Wherever a method is named below, the value is a machine-learned estimate of what it would give, not a calculation or measurement. Some random noise has been added.

For the segregation energy (negative when the best interface site is more stable than a site inside the semiconductor) for C occupying one Si site at the Si(111) face beneath a layer of Ta5Si3 (remark: an idealized interface), the ML-predicted r2SCAN value is -0.2 eV.
Going by ML-predicted r2SCAN, the solute segregation energy (energy with the dopant at its preferred interface site less that with it in the semiconductor) for an extra Na atom between lattice sites at the plane of contact between Mo3Si and Si(111) (remark: an idealized interface) should be 0.1 eV.
ML-predicted r2SCAN puts the interface segregation energy for an interface between V3Ge (relaxed from COD 1538974) and Si(001) containing As at a site normally held by Si (remark: an idealized interface) at -0.9 eV.
Method: ML-predicted r2SCAN; property: interface segregation energy; structure: an interstitial Co atom at the YZn/Si(110) interface (remark: an idealized interface); value: -2.22 eV.
